Estimated by a model fitted to DFT

Within ML-predicted r2SCAN+rVV10, cubic ZrOS(110) with a tetragonal V3B2(201) overlayer (remark: this method failed a lab check: work of separation) is found to have a work of separation of 2.49 J/m².
C2/c SrAl4O7(100) on P42/mnm CoF2(101) was studied in ML-predicted r2SCAN+rVV10, where its work of separation equals 1.05 J/m².